| compound | symmetry | system | theory | remark | result |
|---|---|---|---|---|---|
| C$_{18}$H$_6$F$_{18}$N$_2$ | #2 | (001) surface plane, from the bulk band edges | ML-r2SCAN | - | E$_{vac}$ − E$_{VBM}$ 6.4 eV |
| Zr$_{88}$H$_{12}$ glass (2.188 g/cm3) | - | - | ML-r²SCAN+rVV10 | a learned potential made the glass | Young's modulus 73 GPa |
| Ge$_3$SeO$_8$ | #12 | (20$\bar{1}$) surface plane | ML-r2SCAN | - | specific surface energy 0.5 J/m^2 |
| AgNbO$_3$/CaHf$_{0.75}$Ti$_{0.25}$O$_3$ heterostructure on PrScO$_3$(001) | - | - | an ML model of a dielectric-dependent hybrid + SOC | this method failed a lab check | conduction band discontinuity ΔE$_c$ (positive if higher in CaHf$_{0.75}$Ti$_{0.25}$O$_3$) 1.6 eV |
| Mo$_2$AlP | #109 | (100) surface plane | ML-r2SCAN | - | specific surface energy 2.0 J/m^2 |
| Sc$_2$Ga$_3$Si$_4$ | #62 | - | ML-r2SCAN | - | predicted energy band gap 0.0 eV |
| ordered Ga$_{0.25}$Al$_{0.75}$As | #215 | aluminum-site titanium ($\mathrm{Ti_{Al}}$) | ML-DD-RSH-CAM | further charges may be stable | charge-state transition level (+/0) referenced to the VBM 0.6 eV |
| Ag$_4$HgGe$_2$S$_7$ | #9 | silver-site lanthanum ($\mathrm{La_{Ag}}$) | ML-r²SCAN with HSE06 band edges | further charges may be stable | charge-state transition level (+/0) referenced to the VBM 1.5 eV |
| AlO$_{1.286}$N$_{0.143}$ glass | - | - | ML-r²SCAN+rVV10 | a learned potential made the glass | Young's modulus 172 GPa |
| amorphous Ti44Ge28Al28 oxide | - | - | ML-r²SCAN+rVV10 | a learned potential made the glass | mass density (ρ) 3.8 g/cm³ |
| (MgO)$_{0.907}$(Li$_2$O)$_{0.093}$ glass | - | - | ML-r²SCAN+rVV10 | a learned potential made the glass | Young's modulus 113 GPa |
| FrGd$_2$F$_7$ | #190 | - | ML-r2SCAN | - | hole effective mass m$_h$* 20 mₑ |